| compound | symmetry | method | mh* (DOS) [mₑ] |
|---|---|---|---|
| ordered Cs0.375Rb0.125K0.5Cl | R-3m | ML-r2SCAN+rVV10 | 7.5 |
| Rb2ZrGa2S6 | P-3 | ML-r2SCAN+rVV10 | 3.84 |
| Cr3O6Rb3RuSe2 | P-1 | ML-r²SCAN | 5.2 |
| RbNd(SO4)2 | P2/c | ML-r²SCAN | 12.3 |
| HfMgO8P2 | C2/m | ML-r²SCAN | 4.0 |
| Bi2LaLi3Se6 | C2/m | ML-r²SCAN | 1.38 |
| AlCaNbO5 | C2/c | ML-r²SCAN | 5.0 |
| C17H19ClO | P-1 | ML-r2SCAN+rVV10 | 9.0 |
| C14H12AlO7 | Ima2 | ML-r2SCAN+rVV10 | 10.2 |
| F5NaTe | Pnma | ML-r2SCAN+rVV10 | 8.1 |
| Ba2CuWS6 | P1 | ML-r²SCAN | 3.55 |
| PtC8H12W4 | P-1 | ML-r2SCAN+rVV10 | 3.40 |
| La3Nb3Te2O6F4 | Pnma | ML-r²SCAN | 6.2 |
| Ru2O2(SO4) | P2/c | ML-r2SCAN+rVV10 | 5.6 |
| BiLi3O8V2 | P-3m1 | ML-r²SCAN | 5.1 |
| KBiS2 | R-3m | ML-r2SCAN+rVV10 | 8.7 |
| Se5Th2 | Pbcn | ML-r²SCAN | 1.04 |
| F8TeTi | P2_12_12_1 | ML-r2SCAN+rVV10 | 9.5 |
| AcAsBa2HfO8 | P-1 | ML-r²SCAN | 7.1 |
| Cs4F2O | Pbam | ML-r2SCAN+rVV10 | 10.2 |
| C30H30N4O8 | P-1 | ML-r2SCAN+rVV10 | 8.8 |
| Cs2O36Rb4Re3Ta9 | C2/c | ML-r²SCAN | 8.2 |
| Cs5F12Rh2 | P1 | ML-r2SCAN+U | 17.2 |
| Cs2PoS6 | Fm-3m | ML-r2SCAN+rVV10 | 6.5 |
| LaS3Sb | P4/mbm | ML-r²SCAN | 0.80 |
| AcAgBaS3 | Cmcm | ML-r2SCAN+rVV10 | 1.73 |
| MgO10Te2V2 | P-1 | ML-r2SCAN+U | 2.75 |
| GdI6Sb | C2 | ML-r2SCAN+rVV10 | 1.99 |
| Br8FeK3Na3 | C2/m | ML-r2SCAN+U+rVV10 | 9.8 |
| LaOPbSe2 | C2/m | ML-HSE06 | 1.45 |
| BaEuF7Pd | P2_1/c | ML-r2SCAN+U | 15.4 |
| SSiTe | P6_322 | ML-r2SCAN+rVV10 | 2.25 |